Machine-learning estimates, not calculations

formula & method & remark & result \\
\hline
TiN(001) bonded to WO$_2$(100) (tugarinovite type) & ML-predicted r2SCAN+rVV10 & this method has passed no lab check, and failed one on pairs that react & interfacial cleavage energy 1.73 J/m^2 \\
Pm$\bar{3}$m LaZn(110) deposited on C2/c Ta$_6$S(10$\bar{1}$) & ML-predicted r2SCAN+rVV10 & - & work of separation (WoS) 2.63 J/m^2 \\